Machine-learning estimates, not calculations

SiGe, ordered as zinc blende (the real alloy is random), nearest-neighbor pair of the Ge vacancy and W on the Si site; estimated HSE06 (remark: shallow levels aren't counted); transition level below conduction band (-1/-2): 0.25 eV